Surrogate-model predictions for materials that may not exist:

compound, method, remark, result
AgNbO3/PbZrO3 on Sr0.5Ca0.5ZrO3(001), an ML model of a dielectric-dependent hybrid + spin-orbit coupling, this method failed a lab check, conduction band offset of PbZrO3 with respect to AgNbO3 1.23 eV
Ta2Se/MoSe2 monolayer, ML-r2SCAN+rVV10, -, ideal work of separation (unrelaxed) 0.35 J/m2